Estimates, from a fitted model

# ML-estimated E_g [electron-volts]; ML-estimated average atomic volume [Å³]; ML-estimated incompressibility [GPa]; ML-estimated relative permittivity
SnGe<sub>0.83</sub>Co<sub>0.17</sub>Se<sub>3</sub> is 1.22 26 27.4 22.4
Cs<sub>0.02</sub>Tl<sub>0.98</sub>GaTe<sub>2</sub> is 0.97 31 21.9 24.7
W<sub>3</sub>Os<sub>6</sub>Pr<sub>4</sub>S<sub>2</sub>O<sub>25</sub> is 0.94 13.6 123 17.5
tetragonal Ba<sub>2</sub>V<sub>0.05</sub>Ti<sub>0.95</sub>O<sub>3</sub>F<sub>2</sub> [P4/nmm] is 3.14 16.2 72 18.2
Co<sub>25</sub>Ba<sub>6</sub>O<sub>27</sub> is 1.28 12.7 106 14.4
monoclinic Ta<sub>4</sub>PdNi<sub>2</sub>Se<sub>12</sub> [C2/m] is 0.38 21 48.1 22.0
orthorhombic RbP<sub>0.92</sub>Si<sub>0.08</sub>Se<sub>6</sub> [Pca2<sub>1</sub>] is 2.15 29 14.2 9.5
InBa<sub>2</sub>SbO<sub>6</sub> is 3.08 14.1 161 17.6
V<sub>3</sub>SbSr<sub>3</sub>O<sub>12</sub> is 2.75 14.2 75 11.0
DyNaRb<sub>2</sub>Cl<sub>6</sub> is 6.63 30 20.2 7.1
Au<sub>2</sub>Ag<sub>2</sub>Al<sub>2</sub>S<sub>3</sub>Cl<sub>8</sub> is 2.48 25 16.5 5.8
Cs<sub>2</sub>PS<sub>3</sub> is 3.82 33 14.9 6.8
Zn<sub>2</sub>Ge is 0.71 18.0 71 21.8
MgAu2Si0.8Hf0.2Se4 is 1.87 24 41.1 13.0
Lu<sub>1.9</sub>Ce<sub>0.1</sub>S<sub>3</sub> is 2.50 23 77 14.5
In0.04B1.96AsP is 1.98 12.9 157 9.6
LaH3Br2O8 [P-1] is 5.17 13.2 35.9 8.0
Al<sub>2</sub>Se<sub>0.9</sub>S<sub>2.1</sub> is 3.58 23 36.2 7.2
K<sub>2</sub>Lu<sub>2</sub>O<sub>10</sub>Ti<sub>3</sub> is 3.34 12.4 139 64
CrNaRb<sub>2</sub>Cl<sub>6</sub> is 2.76 26 22.6 6.2
Cd<sub>2</sub>Al<sub>12</sub>Ge<sub>5</sub>O<sub>18</sub> is 3.71 14.3 109 8.7
Cs3.75Rb0.25GeO4 [P-43n] is 3.84 24 30.4 9.3
Cu<sub>1.9305</sub>Ag<sub>0.0195</sub>ZnGe<sub>0.37</sub>Si<sub>0.64</sub>Se<sub>4</sub> is 1.75 21 71 10.5
tetragonal Zn<sub>0.99</sub>Cd<sub>0.01</sub>SiP<sub>2</sub> [I-42d] is 2.17 19.0 96 11.1
Nd<sub>2</sub>Sb<sub>2</sub>Se<sub>7</sub> is 0.84 26 48.2 29.3
MoBr1.8Cl0.2O2 is 1.93 23 19.6 7.8
Cd<sub>0.75</sub>Al<sub>2.1</sub>Ag<sub>0.2</sub>Pd<sub>0.06</sub>Te<sub>3.94</sub> is 1.76 31 32.6 10.4
LiB3Cl2O4 is 7.34 13.9 27.8 5.2
ZnSiSe<sub>3</sub> is 2.71 24 38.8 10.7
MgCuSF is 3.23 13.8 88 13.0
KSmGeSeS5 is 2.33 25 28.2 11.4
CeI₄O₁₅ is 2.97 15.4 37.4 9.2